Predictions of a model fitted to DFT for possibly hypothetical materials (not calculations)

Calculations on PtBi₂ (Pa3̄, no. 205) with ML-r2SCAN+rVV10 yield a predicted band gap of 0.00 eV. With ML-DFT-r2SCAN, we obtain for Sr₅Mn₅O₁₄ (Ama2, no. 40) a shear modulus of 69 GPa. Calculations on CaSnO₃/SrSnO₃, pseudomorphic on SrTiO₃(001) with an ML model of a dielectric-dependent hybrid with spin–orbit coupling (remark: this method failed a lab check) yield a hole barrier from the first layer into the second of -0.04 eV. With ML-DFT-HSE06, we obtain for K₂SbTe₂ (P2₁/c, no. 14) a predicted band gap of 1.47 eV. With ML-r2SCAN+rVV10, we obtain for C₁₂H₁₇P₃O₃ (P1, no. 1) a formation energy of -0.26 eV/atom. Calculations on CaHf0.5Ti0.5O3/LaGa0.5Sc0.5O3 on SrTiO3(001) with an ML model of a dielectric-dependent hybrid with spin–orbit coupling (remark: this method failed a lab check) yield an electron barrier from the first layer into the second of 1.92 eV. Calculations on AlTaO3 (P-6m2) with ML-r2SCAN, quasi-harmonic to first order yield a mean linear thermal expansion at 300 K by r2SCAN of 4.5 10⁻⁶/K. With ML-r2SCAN with HSE06's shift, we obtain for amorphous Al–La–O–N (32.7 at.% Al, 10.9 at.% La, 38.3 at.% O and 18 at.% N) (remark: a learned potential made the glass; this method failed a lab check) a predicted Tauc gap of 4.34 eV. With ML-DFT-r2SCAN, we obtain for the (100) surface of LaTi2Sn2 (P4/nmm) a work function of 3.80 eV. With ML-DFT-r2SCAN, we obtain for Ba₂CaAlCdGaF₁₄ (Pm, no. 6) a mean electron effective mass of 0.67 m_e. With ML-DFT-r2SCAN, we obtain for the AlGaSb₂(001)–YIr interface an interface energy of -0.12 J/m². With ML-DFT-r2SCAN, we obtain for bismuth in silver at 600 K a free energy of segregation to grain boundaries of -0.33 eV. Calculations on ML antimonene on a Pt(111) electrode with ML-r2SCAN+rVV10 with HSE06 band edges (remark: this method failed a lab check) yield an electron barrier of 0.98 eV. Calculations on Fm-3m Al(111) on R-3 Se4O9(0001) with ML-r2SCAN+rVV10 (remark: this method failed a lab check) yield a work of separation of 2.75 J/m². Calculations on YPdGa (P6̄2m, no. 189) with ML-DFT-r2SCAN yield a phonon-limited resistivity at 300 K of 49 μΩ cm. With ML-DFT-HSE06, we obtain for LiGaSiO₄ (R3, no. 146) a predicted band gap of 6.11 eV. With ML-r2SCAN+rVV10 with HSE06 band edges, we obtain for the CuPd(110)/HfO₂(101) (tetragonal zirconia structure) interface an electron barrier of 2.70 eV. With ML-DFT-r2SCAN, we obtain for FrBaSb₂BrF₁₃ (Pmc2₁, no. 26) a shear modulus of 8.4 GPa. With ML-DFT-HSE06, we obtain for the As₂TeO₂ (301̄) surface (C2/m, no. 12) (from the bulk band edges) an ionization energy of 5.34 eV. Calculations on amorphous La–Ti–Ta–O (27.4 at.% La, 7.9 at.% Ti, 2.3 at.% Ta and 62.5 at.% O) with ML-r2SCAN+rVV10 (remark: a learned potential made the glass) yield a Young's modulus of 86 GPa. Calculations on CdIn₁₄TcO₂₄ (P1̄, no. 2) with ML-DFT-r2SCAN yield a predicted band gap of 0.88 eV. With ML-DFT-r2SCAN, we obtain for ScZr₅Ru₄ (P4/mmm, no. 123) a plasma frequency of 2.98 eV. Calculations on CdBeTe₂ (I4̄2d, no. 122) (T = 300 K) with ML-r2SCAN+rVV10 yield an isotopically pure lattice thermal conductivity of 6.8 W/(m K). Calculations on NiCaF6 (R-3) with ML-r2SCAN+rVV10 yield a formation energy of -2.67 eV/atom. With ML-DFT-HSE06, we obtain for V on Ge's site in Hg2GeO4 (Fddd) (remark: further charges may be stable) a transition level above valence band (+1/0) of 2.24 eV. Calculations on amorphous Ge52Li21Mg18B9 oxynitride with 46% N with ML-r2SCAN+rVV10 (remark: a learned potential made the glass) yield a formation energy of -1.41 eV/atom. Calculations on amorphous Zn–B–Ta–O (17 at.% Zn, 16.2 at.% B, 7.3 at.% Ta and 59.5 at.% O) with ML-r2SCAN with HSE06's shift (remark: a learned potential made the glass; this method failed a lab check) yield a predicted Tauc gap of 4.92 eV. Calculations on Mg₂NiCuSnSb (P4̄m2, no. 115) with ML-r2SCAN+rVV10 yield a formation energy of -0.30 eV/atom. With ML-r2SCAN with HSE06's shift, we obtain for amorphous Ta65Ge35 oxide (remark: a learned potential made the glass; this method failed a lab check) a predicted Tauc gap of 4.91 eV. With ML-DFT-r2SCAN, we obtain for amorphous CoSiB (atomic ratio Co:Si:B = 58:15:27) (remark: a learned potential made the glass) a formation energy of -0.10 eV/atom. Calculations on Bi₃RhIO₈ (P1̄, no. 2) with ML-DFT-r2SCAN (remark: without LO-TO splitting) yield a highest zone-center phonon frequency of 669 cm-1. With ML-DFT-r2SCAN, we obtain for the Zr₃YN₄ (201) surface (Cmmm, no. 65) a surface energy of 1.45 J/m2.